According to ML-r²SCAN, Mn3Ba2 in No. 166 has a plasma frequency of 1.8 eV.
According to ML-r²SCAN, ZrNiAl-type SnPdYb has a plasma energy in r2SCAN of 3.0 eV.
At the ML-r²SCAN level, GaW2Si in No. 99 shows a plasma frequency of 4.1 eV.
At the ML-r²SCAN level, NbSc3N4 in No. 65 shows a plasma frequency of 5.3 eV.